Estimates only: a machine-learned model predicted what each named method would give, and no value below is a calculation or measurement. Some random noise has been added.

The relaxed film-substrate work of separation for the Na(110)/bixbyite-type Sc2O3(110) interface with B at a coverage of 1.33 ML (remark: this method failed a lab check: a work of adhesion's change between two substrates), according to ML-predicted r2SCAN+rVV10, is 0.85 J/m².
For the relaxed separation work for a layer of Sn(100) on a substrate of lithium niobate-type LiTaO3(10-10) with Al at 1.06 monolayer coverage sandwiched between them (remark: not checked against measurements), the ML-predicted r2SCAN value is about 1.2 J/m2.
For the Cu(111)/VB(101) (CrB structure) interface with F at an areal density of 13.3 nm^-2 (remark: this method has passed no lab check, and failed one on pairs that react), ML-predicted r2SCAN+rVV10 gives the impurity-modified work of separation as 0.8 J/m2.
In ML-predicted r2SCAN, the work of separation after relaxation associated with the Pt3Sn(111)/InTaO4(010) (wolframite structure) junction incorporating B at an areal density of 6.0 nm^-2 (remark: not checked against measurements) is 2.0 J/m².
In this work, the relaxed work of separation for TiN(001)/Mo-ended Mo2B(001) (CuAl2 structure) with 2.5 atoms/nm² of O between film and substrate (remark: this method has passed no lab check, and failed one on pairs that react) at the ML-predicted r2SCAN+rVV10 level is 1.93 J/m².
Estimated relaxed work of separation (impurity left on the energetically preferred surface) for the interface between CuAu(101) and lithiophosphate-type Li3PO4(110) containing Cl at 9.1 atoms per nm² (remark: not checked against measurements) (ML-predicted r2SCAN): 0.0 J/m2.
For a system consisting of B-ended aluminium diboride-type VB2(0001) coated with Ru(0001), with an amount of Cl equivalent to 0.56 ML at the boundary (remark: not checked against measurements), the ML-predicted r2SCAN relaxed adhesion energy (work per area to split the interface, minimized over which surface keeps the impurity) is about 0.21 J/m².
Turning to In(101) deposited over 4.3 H atoms per square nanometre on B-ended VB2(0001) (aluminium diboride structure) (remark: this method has passed no lab check, and failed one on pairs that react), the ML-predicted r2SCAN+rVV10 impurity-modified work of separation amounts to about 1.27 J/m².
Next is Sb(0001) in contact with bixbyite-type Sc2O3(110) across an interface containing 0.88 ML of Si (remark: this method failed a lab check: a work of adhesion's change between two substrates), where ML-predicted r2SCAN+rVV10 puts the relaxed work of separation at 0.4 J/m2.
What does ML-predicted r2SCAN+rVV10 give for the impurity-modified work of separation of the Au(001)/Al-ended 211 MAX-type Nb2AlC(0001) stack with 3.0 atoms of B per square nanometre between the layers (remark: this method has passed no lab check, and failed one on pairs that react)? 3.3 J/m².
Entry for NiGe(111) (MnP structure) covered first with S at a coverage of 3/4 ML and then with Os(0001) (remark: not checked against measurements): ML-predicted r2SCAN separation energy per unit area (after relaxation, impurity kept on the side that minimizes the energy) = 0.37 J/m².
ML-predicted r2SCAN predicts the separation energy per unit area (after relaxation, impurity kept on the side that minimizes the energy) for the Tl(0001)/Zr-ended 211 MAX-type Zr2SnC(0001) stack with 1.0e15 atoms/cm² of H between the layers (remark: not checked against measurements) to be about 0.3 J/m².
We report the ML-predicted r2SCAN interfacial work of separation (both surfaces relaxed, impurity retained by the one that binds it more strongly) for Cr(110) in contact with TaN(10-10) (tungsten carbide structure) across an interface containing P at an areal density of 6.6 nm^-2 (remark: not checked against measurements) as about 0.4 J/m2.
For an overlayer of Ru(0001) on In2O3(0001) (corundum structure) with 12.7 O atoms per square nanometre at the buried interface (remark: this method failed a lab check: a work of adhesion's change between two substrates), the relaxed work of separation expected from ML-predicted r2SCAN+rVV10 is 0.6 J/m².
The interfacial work of separation obtained with ML-predicted r2SCAN+rVV10 for Rh(111) bonded to Ta-ended tungsten carbide-type TaN(0001) with H at 7.7 atoms per nm² in between (remark: this method has passed no lab check, and failed one on pairs that react) is 4.4 J/m².
In ML-predicted r2SCAN, the relaxed work of separation (cost per unit area of detaching the film, with the impurity on the more favourable face) associated with a film of Ag(111) on Ti-ended Ti2AlC(0001) (211 MAX structure) with 1/4 ML of B at the interface (remark: not checked against measurements) is 3.06 J/m2.
ML-predicted r2SCAN puts the work of adhesion (energy per area to part the interface into relaxed surfaces, leaving the impurity where the energy is lower) for Fe(110) bonded to Co-ended FeSi-type CoSi(111) with Mn at a coverage of 1 ML in between (remark: not checked against measurements) at 4.59 J/m2.
